Learned estimates of DFT results for materials that may not exist (not first-principles results)

Within ML-r²SCAN, Y4GeB3 (P63/mmc) is found to have a resistivity times mean free path along best axis of 18 ×10⁻¹⁶ Ω m². NaZnP (F-43m) was studied in ML-r²SCAN, where its net moment equals 0.00 μB/atom.